None of the values below was calculated or measured; each is a machine-learned estimate of what the named method would yield. Some random noise has been added.

The ML-HSE06 data give the total binding energy (fully separated minus clustered, neutral charge states throughout) for a cluster of one Ga and three Zn substituted next to a vacancy in silicon as 6.3 eV.
For a substitutional Be atom at an interface site in the YSi/Ge(110) stack (remark: an idealized interface), the ML-r2SCAN dopant segregation energy is -1.0 eV.
The ML-r2SCAN+rVV10 data give the relaxed separation work for the Fe(110)/Co-ended CoSi(111) (FeSi structure) junction incorporating P at 1/4 monolayer coverage (remark: this method has passed no lab check, and failed one on pairs that react) as about 2.9 J/m².
Density functional theory with ML-HSE06 puts the trapping energy (energy released when the neutral cluster binds one more neutral interstitial) for the complex formed when one Ni atom in an interstitial position joins the Al4V cluster in silicon at 1.8 eV.
ML-HSE06 predicts the defect-pair binding energy for monolayer WSe2 with a single H adatom sitting right next to Br at a site normally held by Se (remark: all defects neutral) to be 1.1 eV.
Result for La occupying one Si site immediately neighbouring C substituting for Si in SiGe, ordered as zinc blende (the real alloy is random), ML-HSE06 level, defect binding energy (pair and separate parts all uncharged, positive means bound): about 1.08 eV.
The ML-HSE06 data give the pair binding energy (energy of the isolated neutral defects minus that of the neutral pair) for one Bi atom in place of a host Si atom as a nearest neighbour of Pd at a site normally held by Ge in SiGe, ordered as zinc blende (the real alloy is random) as 1.70 eV.
Within the ML-HSE06 approximation, the neutral binding energy (referenced to the two isolated neutral defects, positive if pairing is favoured) for the Li-on-Si substitution and substitutional Se on the Ge site on neighbouring sites in SiGe, ordered as zinc blende (the real alloy is random) takes the value about 3.0 eV.
For a system consisting of Al at an interstitial site directly beside an extra Zr atom between lattice sites in GaP, the ML-HSE06 binding energy (cost of moving the two defects far apart, all species neutral) is about 1.5 eV.
Applied to the Co_i defect as a nearest neighbour of the Cl_O substitutional defect in SnO (P4/nmm) (remark: all defects neutral), ML-HSE06 gives the pairwise binding energy as about 0.4 eV.
